# A fitted model's guesses for possibly hypothetical materials

ML-r2SCAN+rVV10 with HSE06 band edges predicts that I4/mcm Ni2B(101) on Fm-3m PbSe(100) (remark: this method failed a lab check) has an electron barrier of -0.11 eV.